Rough figures, taken from calculations and perturbed at random.

We report the approximate hybrid DFT (HSE06) E(0/-1) - E$_{VBM}$ for an aluminum dopant on a germanium site (Al$_{Ge}$) in α-quartz germanium dioxide (P3$_{1}$21, trigonal) as about 2.00 eV.
Result for the gallium–zirconium complex (Ga$_{Al}$–Zr$_{Al}$) in corundum (alumina), approximate hybrid DFT (HSE06) level, E(+1/-1) - E$_{VBM}$: about 6.4 eV.
Based on approximate PBE0, the E(+1/0) - E$_{VBM}$ for the scandium–strontium complex (Sc$_{Hf}$–Sr$_{Hf}$) in ferroelectric orthorhombic hafnium oxide (remark: the host may rearrange around Sc_Hf–Sr_Hf(+1)) is estimated at about 1.53 eV.
If approximate PBE0 is used for a carbon dopant on an oxygen site (C$_{O}$) in hexagonal lanthanum oxide (P-3m1, trigonal), the resulting E(0/-1) - E$_{VBM}$ is 3.34 eV.
Going by approximate DFT (r2SCAN), the E(-2/-3) - E$_{VBM}$ for the magnesium–vacancy complex (Mg$_{Si}$–v$_{Si}$) in 4H-silicon carbide (remark: Mg_Si–v_Si(-2) can rearrange into a lower defect; Mg_Si–v_Si(-3) can rearrange into a lower defect; Mg_Si–v_Si can rearrange into a lower defect) should be about 1.28 eV.
Property: E(+6/+2) - E$_{VBM}$; system: the nitrogen–hydrogen complex (N$_{O}$–H$_{i}$) in zircon-type hafnium silicate (remark: N_O–H_i(+6) may not be converged; the host may rearrange around N_O–H_i(+6)); approximate PBE0 value: about 1.08 eV.
For the E(+2/+1) - E$_{VBM}$ for La on Al's site next to Si on Al's site in alpha-Al2O3 (R-3c), the approximate PBE0 value is about 0.60 eV.
The approximate DFT (r2SCAN) prediction for the E(-2/-4) - E$_{VBM}$ of the germanium–nitrogen complex (Ge$_{Al}$–N$_{i}$) in wurtzite aluminum nitride (remark: the host may rearrange around Ge_Al–N_i(-4); Ge_Al–N_i(-4) may not be converged) is 4.77 eV.
For C on O's site next to Ta on Hf's site in HfO2 (Pca21) (remark: some electrons of C_O–Ta_Hf(-5) may be the host's own; C_O–Ta_Hf(-5) may not be converged; some electrons of C_O–Ta_Hf(-7) may be the host's own; C_O–Ta_Hf(-7) may not be converged), approximate PBE0 gives the E(-5/-7) - E$_{VBM}$ as 6.10 eV.
The approximate hybrid DFT (HSE06) E(+2/+1) - E$_{VBM}$ for Ga on Mg's site next to Ti on Mg's site in MgO (Fm-3m) is about 4.53 eV.
The value we adopt for the approximate DFT (r2SCAN) E(-1/-2) - E$_{VBM}$ of the beryllium–scandium complex (Be$_{Si}$–Sc$_{Si}$) in 4H-silicon carbide (remark: Be_Si–Sc_Si can rearrange into a lower defect) is 1.22 eV.
For the E(+1/0) - E$_{VBM}$ for the zinc–vacancy complex (Zn$_{In}$–v$_{In}$) in bixbyite indium oxide (Ia-3, cubic) (remark: the host may rearrange around Zn_In–v_In(+1); the host may rearrange around Zn_In–v_In(0)), the approximate PBE0 value is 1.1 eV.
Here the E(+1/0) - E$_{VBM}$ for the silicon–silicon complex (Si$_{Zr}$–Si$_{Zr}$) in m-zirconia is given by approximate DFT (r2SCAN) as about 0.56 eV.
Question: For interstitial H in hexagonal La2O3 (P-3m1), what is the E(+1/-1) - E$_{VBM}$ in approximate hybrid DFT (HSE06)? Answer: about 3.8 eV.
Note on N on As's site next to Sn on Ga's site in zinc-blende GaAs (F-43m): E(+1/0) - E$_{VBM}$ with approximate hybrid DFT (HSE06) is about 0.8 eV.
